ML estimates for possibly hypothetical materials (not simulated directly):

Calculations on AuSb [P21/m] with ML-r²SCAN yield an interband ε2 at 0.5 eV of 56. With ML-r²SCAN, we obtain for Sr2Au3Bi6 [P-62m] an interband ε2 at 0.5 eV of 59. With ML-r²SCAN, we obtain for MnNb5W6 [Immm] an interband ε2 at 0.5 eV of 95. With ML-r²SCAN+rVV10, we obtain for Sc3Te4 [C2/m] an interband ε2 at 0.5 eV of 4.6. With ML-r²SCAN, we obtain for Al9Ca4Ge3Y2 [P31m] an interband ε2 at 0.5 eV of 47. With ML-r²SCAN, we obtain for InIr5V4 [Pmmm] an interband ε2 at 0.5 eV of 75. Calculations on In7Ir16MgNb8Ti8 [I-4m2] with ML-r²SCAN yield an interband ε2 at 0.5 eV of 32.5. Calculations on La3In2Ga4 [C2/m] with ML-r²SCAN yield an interband ε2 at 0.5 eV of 13.8. Calculations on ThRu2Si2 [I4/mmm] with ML-r²SCAN yield an interband ε2 at 0.5 eV of 26.3. With ML-r²SCAN, we obtain for Mg5Zn4Ga [P4/mmm] an interband ε2 at 0.5 eV of 120. With ML-r²SCAN, we obtain for As2Ga3Ge3Si [P-62m] an interband ε2 at 0.5 eV of 8.1. With ML-r²SCAN, we obtain for Zr3N2PtB3 [P-62m] an interband ε2 at 0.5 eV of 45.3.